Estimates, from a fitted model

For each compound: ML-estimated elastic stiffness constant C33 [GPa]; ML-estimated bulk modulus [gigapascals]; ML-estimated thermal conductivity [W/(m K)]; ML-estimated enthalpy of formation [eV per atom]; ML-estimated volume per atom [Å^3]
LiAlGeF8 95 34.1 2.7 -3.22 11.49
Sr0.85Ca0.15YSi4N7 327 179 4.9 -1.48 11.62
HgFe2S4 75 43.4 2.8 -0.47 20.7
CuCo3BrF7 93 62 2.5 -2.00 13.34
Ce0.5Sm0.5 57 29.2 9 -0.05 33.4
BiN0.99O0.01 [P6_3mc] 141 66 5.8 0.34 18.53
Tl3PS3 35.4 21.0 0.45 -0.39 26.1
tin carbide 244 139 160 0.49 15.80